Estimated by a model fitted to DFT

- Pmmm KAuO2(010) on an I-42d AgGaSe2(101) substrate: estimated r²SCAN+rVV10 work of separation 0.29 J/m²
- Pm-3m NbIr3(110) on F-43m AlAs(110): estimated r²SCAN+rVV10 (remark: this method failed a lab check: work of separation) work of separation 3.74 J/m²
- P-62m Pd2Si(11-21) on a R-3 La4Ti3O12(0001) substrate: estimated r²SCAN+rVV10 (remark: this method failed a lab check: work of separation) work of separation 1.23 J/m²
- R-3m KHoS2(0001) on a P213 RuGe(100) substrate: estimated r²SCAN+rVV10 work of separation 0.39 J/m²
- Fm-3m NbN(100) on I-4 Zr3Te(100): estimated r²SCAN+rVV10 work of separation 2.5 J/m²
- P-3m1 CaMg2Sb2(0001) on a P-3m1 SrMg2Sb2(0001) substrate: estimated r²SCAN+rVV10 work of separation 1.33 J/m²
- Fm-3m Pb(100) on a Pm-3m LaAlO3(100) substrate: estimated r²SCAN+rVV10 (remark: this method failed a lab check: work of separation) work of separation 0.79 J/m²
- Pm-3m ZrRu(110) on a Cmcm HfSi2(010) substrate: estimated r²SCAN+rVV10 work of separation 4.27 J/m²
- P63/m Nb3S4(11-20) on an Im-3m Fe(111) substrate: estimated r²SCAN+rVV10 work of separation 2.09 J/m²
- P21212 Pd7Se4(110) on a C2/m Ni3Sn4(100) substrate: estimated r²SCAN+rVV10 work of separation 2.98 J/m²
- Pt(111) on top of Ta-terminated TaN(0001) (tungsten carbide type): estimated r²SCAN+rVV10 (remark: this method has passed no lab check, and failed one on pairs that react) work of separation 6.36 J/m²
- Pnnm PtGe2(010) on an I41/a BaMoO4(001) substrate: estimated r²SCAN+rVV10 (remark: this method failed a lab check: work of separation) work of separation 0.47 J/m²